In place of calculations or measurements, all entries below give a machine-learned model's estimate of what the named method would yield. Some random noise has been added.

For the S interstitial at the interface of Si(001) with an overlayer of amorphous Zn0.7Zr0.3O1.3 (remark: an idealized interface; a learned potential made the glass), the segregation energy (best interface site versus semiconductor bulk, negative values favour pile-up) expected from ML-r2SCAN is -1.64 eV.
For Se substituting for Si in the interfacial region of amorphous HfSiO4/Si(001) (remark: an idealized interface; a learned potential made the glass), the interface segregation energy (referenced to the dopant inside the semiconductor, negative if the best interface site attracts it) expected from ML-r2SCAN is -2.24 eV.
Going by ML-r2SCAN, the dopant segregation energy (positive if the dopant prefers the semiconductor interior to every interface site) for an interstitial Hf atom at the interface of Sb (arsenic type) on Si(001) (remark: an idealized interface) should be -1.4 eV.
In the ML-r2SCAN description of the NiSi2 (fluorite type)/Ge(111) heterointerface hosting Te substituting for Ge (remark: an idealized interface), the bulk-to-interface segregation energy is -1.84 eV.
The ML-r2SCAN functional places the energy of segregation (dopant at the optimal interface site minus dopant in the semiconductor) for one Ag atom in an interstitial position located at the Ge(001)/Mo3Ge boundary (remark: an idealized interface) at -2.24 eV.
ML-r2SCAN segregation energy (final minus initial energy as the dopant leaves the semiconductor interior for the best interface site) for Be on a host lattice site at the junction of amorphous In0.8Nb0.2O1.7 and Si(001) (remark: an idealized interface; a learned potential made the glass): -2.1 eV.
The ML-r2SCAN functional places the segregation energy (final minus initial energy as the dopant leaves the semiconductor interior for the best interface site) for a single N atom replacing Si located at the SiGe(001)/Sr5Si3 boundary (remark: an idealized interface) at about -3.39 eV.
We report the ML-r2SCAN dopant segregation energy (positive if the dopant prefers the semiconductor interior to every interface site) for YSi (CrB type) on Ge(110) with a single W interstitial at the interface (remark: an idealized interface) as -3.3 eV.
Here the segregation energy per dopant atom for a single Al atom replacing Si at the interface between amorphous Y2O3 and Si(001) (remark: an idealized interface; a learned potential made the glass) is given by ML-r2SCAN as -0.7 eV.
Our ML-r2SCAN estimate of the best-site segregation energy (interface minus semiconductor interior) for an extra Cu atom between lattice sites placed at the Na (bcc)-on-Ge(110) interface (remark: an idealized interface) is -0.7 eV.
Applied to an interstitial Ta atom at the interface between YH2 (relaxed from COD 9009050) and Si(001) (remark: an idealized interface), ML-r2SCAN gives the minimum segregation energy (interface minus semiconductor interior, at the most favourable site) as -2.10 eV.
Entry for Ta at an interstitial site at the interface of Ti3Pt5 (relaxed from COD 1522192) on Si(111) (remark: an idealized interface): ML-r2SCAN interfacial dopant segregation energy = -2.32 eV.
